Estimates, from a fitted model

# ML-estimated static relative permittivity; ML-estimated volume per atom [Å³]; ML-estimated heat of formation [eV/atom]; ML-estimated nanoindentation hardness [gigapascals]; ML-estimated Debye temperature Θ_D [K]
Pb0.4SeSn0.6 (space group Fm-3m) | 282, 27.9, -0.46, 0.57, 187
Br4K2Mn | 6.4, 32.8, -1.72, 0.334, 162
Fe(BrO3)3 | 8.7, 14.77, -0.25, 2.57, 266
Cs2O3Zr | 12.4, 21.9, -2.76, 3.09, 233
Mo0.8Hf0.2Se2 | 15.8, 20.6, -0.82, 3.41, 242
Be2Co5GdO11 | 12.8, 9.20, -2.01, 14.3, 578
BaF3Na | 11.2, 15.58, -3.71, 1.02, 352
Nb2O15P2Sr5 | 13.0, 14.04, -3.18, 5.7, 408
ZnCd3Sn2Se4S4 | 10.2, 26.0, -0.64, 2.14, 201
ErMnS3 | 17.9, 20.0, -1.63, 3.46, 302
NdMn0.1Fe0.9O3 | 27.4, 11.78, -2.84, 8.7, 462
B8Eu3O6P6 | 9.8, 14.57, -1.74, 9.2, 401
Na3AuCl6 (space group Fm-3m) | 6.5, 24.5, -1.35, 0.83, 179
Tm2Si2O1.75S5.25 (space group No. 12) | 9.3, 20.4, -2.05, 4.33, 309
Al2O9Pr4 | 15.4, 15.11, -3.66, 7.6, 431
Co2O3 | 12.6, 8.95, -1.27, 16.4, 619
InTeMoHO7 | 12.0, 13.45, -1.59, 3.67, 275
Fe5O9Sm | 20.9, 10.99, -2.09, 9.0, 532
HoGe2H11 | 8.8, 10.77, 0.00, 2.07, 315
Na2S12W3Zn2 | 8.5, 23.7, -0.74, 1.92, 197
Cl3O9P3Sb2 | 9.4, 17.42, -1.87, 2.61, 261
MgNb2O9Tm2 | 20.0, 11.98, -3.38, 9.1, 459